# ML estimates (not calculations)

When GdZnBi13S6O34 (C2/m, No. 12) is calculated with ML-HSE06 hybrid DFT, the high-frequency dielectric constant is 4.76.
When LuSc3O6 (P1) is calculated with ML-HSE06 hybrid DFT, the high-frequency dielectric constant is 3.97.
When Cu11O2(AsO4)6 (P-1, No. 2) is calculated with ML-r²SCAN+U and HSE06, the high-frequency dielectric constant is 3.74.
We ran ML-r2SCAN meta-GGA on Ca6ZrO8 (Fm-3m, No. 225) and found that its electronic contribution to the dielectric constant from r2SCAN is 3.41.
We ran ML-r2SCAN meta-GGA on KNaYPuSe4 (P2/m, No. 10) and found that its electronic contribution to the dielectric constant from r2SCAN is 5.42.
When U2As2O11 (P21/c, No. 14) is calculated with ML-HSE06 hybrid DFT, the high-frequency dielectric constant is 3.11.
We ran ML-HSE06 hybrid DFT on PbBAsO5 (P31, No. 144) and found that its high-frequency dielectric constant is 3.50.
When TiIn7Mo8O32 (P-1, No. 2) is calculated with ML-r²SCAN and r²SCAN+rVV10, the high-frequency dielectric constant is 5.84.
We ran ML-HSE06 hybrid DFT on ZnMgSi2N4 (I-4, No. 82) and found that its high-frequency dielectric constant is 4.37.
When CsSiAsTe (P-1, No. 2) is calculated with ML-r2SCAN meta-GGA, the electronic contribution to the dielectric constant from r2SCAN is 5.16.
When TlAc3O6 (R-3, No. 148) is calculated with ML-r2SCAN meta-GGA, the electronic contribution to the dielectric constant from r2SCAN is 4.23.
When CdZnSi2As4 (I-4, No. 82) is calculated with ML-r2SCAN meta-GGA, the electronic contribution to the dielectric constant from r2SCAN is 11.2.
We ran ML-r2SCAN meta-GGA on CoSbS2Cl (Pnma, No. 62) and found that its high-frequency dielectric constant is 9.3.
We ran ML-HSE06 hybrid DFT on Ca2FePdH6 (C2/m, No. 12) and found that its high-frequency dielectric constant is 6.42.
When AgHg2GaO4 (P21/c, No. 14) is calculated with ML-r2SCAN meta-GGA, the high-frequency dielectric constant is 5.60.
We ran ML-r2SCAN meta-GGA on ErScSi2O7 (C222, No. 21) and found that its high-frequency dielectric constant is 3.31.
We ran ML-HSE06 hybrid DFT on HfTl4Ge3I6F18 (P-1, No. 2) and found that its high-frequency dielectric constant is 3.40.
We ran ML-HSE06 hybrid DFT on Ba2GaFe7Cu4Rh4O22 (P-42m, No. 111) and found that its high-frequency dielectric constant is 6.05.
When KAg3S2 (C2/m, No. 12) is calculated with ML-r2SCAN meta-GGA, the high-frequency dielectric constant is 6.68.
When Na2LiTlB10O17 (C2/c, No. 15) is calculated with ML-r²SCANh, the high-frequency dielectric constant is 2.48.
We ran ML-r2SCAN meta-GGA on SrTiO3 (R3c, No. 161) and found that its electronic contribution to the dielectric constant from r2SCAN is 5.39.
When Dy8SiNO13 (P1, No. 1) is calculated with ML-HSE06 hybrid DFT, the high-frequency dielectric constant is 3.74.
When Cd3Hg2Mo2W3O20 (P21/c, No. 14) is calculated with ML-PBEsol+U, the high-frequency dielectric constant is 4.27.
We ran ML-HSE06 hybrid DFT on Na3CrCl6 (P-31c, No. 163) and found that its high-frequency dielectric constant is 2.65.